Properties predicted by machine learning for known or invented materials (not calculations):

Within ML-r2SCANh, CdGaAlSiP4 [Pc] is found to have an electronic permittivity of 8.5. Within ML-r²SCAN, LuBi3O6 [R-3] is found to have an electronic permittivity by r2SCAN of 5.21. ErY2CuO6 [P1] was studied in ML-B3LYP, where its electronic permittivity equals 4.73. Pm2O3 [P-3m1] was studied in ML-r²SCAN, where its electronic permittivity equals 4.34. Within ML-r2SCAN and HSE06, NaSr2CoN2 [P42/mnm] is found to have an electronic permittivity of 5.54. Within ML-r²SCAN, Na3Hf2AgO6 [Aea2] is found to have an electronic permittivity by r2SCAN of 3.81. Within ML-r2SCAN and r2SCAN+rVV10, Au2CuTaTe4 [P-42m] is found to have an electronic permittivity of 9.3. Mn10Ni2Mo6Se3O37 [Pmn21] was studied in ML-r2SCAN+U and HSE06, where its electronic permittivity equals 4.49.